At the ML-r2SCAN+rVV10 level, Ag3AlP2 [Ibam] shows a modulus of rigidity (G) of 20.7 GPa.
At the ML-r2SCAN with HSE06 band edges level, a carbon substitutional on sulfur in Na7BeV7Cu7SeS21 [#82] (remark: further charges may be stable) shows a (-/0) thermodynamic transition level above the valence band edge of 0.89 eV.
According to ML-r2SCAN+rVV10, copper zinc silicon selenide (Cu2ZnSiSe4) [#121] has a directionally averaged lattice thermal conductivity κ_l at 300 K for a monoisotopic composition (Peierls–Boltzmann equation, r2SCAN) of 5.8 W/m·K.
At the ML-r²SCAN level, Ba5Gd8Zn4O21 [#11] shows a modulus of rigidity (G) of 55 GPa.
At the ML-r²SCAN level, BaZrWN4 [#11] shows a K_0 of 64 GPa.
According to ML-r²SCAN, Nb4BBi2 [#87] has a predicted band-gap energy of 0.00 eV.
According to ML-r2SCANh, Te7As2Pb2S2 [#36] (remark: without LO-TO splitting) has a maximum zone-center phonon frequency (no LO-TO splitting) of 348 cm⁻¹.
According to ML-r2SCAN with HSE06's shift, non-crystalline Hf0.46Zr0.3Si0.24O2 (remark: a learned potential made the glass; this method failed a lab check) has a predicted optical band gap (Tauc) of 5.45 eV.
At the ML-r2SCAN+rVV10 with HSE06 band edges level, Sb(0001) on Sr-ended SrSnO3(010) (orthorhombic perovskite structure) shows a barrier height Φ_Bn of 1.47 eV.
At the ML-r2SCAN with HSE06 band edges level, Ge vacancy in SrTiGeO5 [C2/c] (in the growth that favours it most) (remark: further charges may be stable) shows a ΔH_f (E_F = E_VBM + E_g/2) of 4.40 eV.
According to ML-r2SCAN with HSE06 band edges, a carbon substitutional on oxygen in GaTi4SbO12 [#12] (in the growth that favours it most) (remark: further charges may be stable) has a ΔH_f (E_F = E_VBM + E_g/2) of 2.92 eV.
According to ML-r²SCAN, non-crystalline lanthanum hafnium oxynitride (Hf/(La+Hf) = 0.23, N/(N+O) = 0.59) (remark: a learned potential made the glass) has a static relative permittivity ε_r of 27.4.
According to ML-r²SCAN, Sr3Rh4Pt2 [C2/m] has a formation energy from the elements of -0.44 eV per atom.
At the ML-r2SCAN+rVV10 with HSE06 band edges level, the Pb(001)/SnO2-terminated BaSnO3(001) interface shows a barrier height Φ_Bn of -0.16 eV.
At the ML-HSE level, Ba2Sr2Ir3O12 [#115] shows a predicted band-gap energy of 0.00 eV.
At the ML-GGA-PBEsol level, V5In3 [#140] shows a K_0 of 134 GPa.
According to ML-r²SCAN, the (1 0 0) surface plane of FeSc7V7O28(BrO4) [#42] has a surface energy per unit area of 0.62 J/m2.
According to ML-HSE06 + spin-orbit coupling, the In0.875Al0.125As0.375P0.625/InP heterojunction, pseudomorphic on ZnTe(001) (remark: this method failed a lab check) has a CBM of the second layer relative to the first layer of 0.03 eV.
At the ML-r²SCAN level, DyNiAl [Pnma] shows a resistivity ρ at 300 K of 40.1 uOhm cm.
At the ML-r²SCAN level, CoCuSb [F-43m] shows a Drude plasma frequency of 5.37 eV.
At the ML-r2SCAN+rVV10 with HSE06 band edges level, a magnesium substitutional on aluminum in Al2SbAs [#115] (remark: further charges may be stable) shows a (0/+) thermodynamic transition level above the valence band edge of 0.01 eV.
At the ML-r2SCAN with HSE06 band edges level, a titanium substitutional on niobium in corundum-type Mg4Nb2O9 (remark: further charges may be stable) shows a (-/0) thermodynamic transition level above the valence band edge of 1.13 eV.
According to ML-r2SCAN+D4, YSc2Te4Se [#59] has a modulus of rigidity (G) of 24.9 GPa.
At the ML-r²SCAN level, the (331) surface of ZrWTc2 [Fm-3m] shows an electron work function of 4.05 eV.